Predictions of a model fitted to DFT for real and hypothetical materials (not calculations).

fcc scandium, Ru in dilute solid solution | ML-r²SCAN | heat of solution from its element: -0.68 eV
GaRu3B (P63/mmc) | ML-r²SCAN | plasma frequency: 4.02 eV
glassy 82.1SiO2-12.6CaO-5.3Al2O3 (mol%) | ML-r²SCAN+rVV10 (remark: a learned potential made the glass) | density: 2.39 g/cm³
glassy 66La2O3·34Y2O3 | ML-r²SCAN with HSE06's shift (remark: a learned potential made the glass; this method failed a lab check) | estimated Tauc gap: 4.97 eV
AcLi2KAs2 (0001) surface (P-3m1) | ML-r²SCAN+rVV10 | surface energy: 0.54 J/m²
AgInC2O6 (P63/m) | ML-r²SCAN | electronic permittivity by r2SCAN: 3.07
manganese (Mn) (P63/mmc), Sc in dilute solid solution | ML-r²SCAN | heat of solution from its element: 0.04 eV
RuBa2OF6 (Cc) | ML-r²SCAN | hole mass: 12.7 m_e
orthorhombic yttrium monosilicide (010)/cubic aluminum phosphide (110) interface | ML-r²SCAN+rVV10 with HSE06 band edges (remark: this method failed a lab check) | electron barrier: 0.75 eV
SiTeSe2O8 (P-1), Si self-interstitial, growth conditions most conducive to defect formation | ML-r²SCAN with HSE06 band edges (remark: further charges may be stable) | formation energy with Fermi level in mid gap: 5.62 eV
PdRhScSb (F-43m) | ML-r²SCAN | shear modulus: 23.6 GPa
GaMn2B2 (Cmmm), Ga_Mn + Mn_Ga antisite pair, charge: 0 | ML-r²SCAN | energy to exchange two nearby atoms: 2.27 eV
Ir2YLaSr2 (P-3m1) | ML-r²SCAN | energy of formation: -0.48 eV per atom
ZnTe (P63mc), Li on Zn's site | ML-r²SCAN+rVV10 with HSE06 band edges (remark: further charges may be stable) | transition level above valence band (0/-1): 0.07 eV
Ba3TiP3 (Cmce), neutral P vacancy, P-rich | ML-r²SCAN+rVV10 | defect formation energy: 3.82 eV
YbNi2B2 (I4/mmm) | ML-r²SCAN+rVV10 | energy of formation: -0.48 eV per atom